Properties predicted by machine learning for possibly hypothetical materials.

* YPO4(100)–Ru(0001) interface: ML-r2SCAN+rVV10 with HSE06 band edges ΦBn 3.7 eV
* AgCd2AlSe4 (Pmn21): ML-r²SCAN modulus of rigidity (G) 16 GPa
* monoclinic CdTm2O2F4 (P2/c): ML-r2SCAN+D4 (remark: 4f levels left out) predicted energy gap 3.9 eV
* rhombohedral TcV2C (R-3m): ML-r²SCAN electron-phonon resistivity at 300 K 24 uOhm cm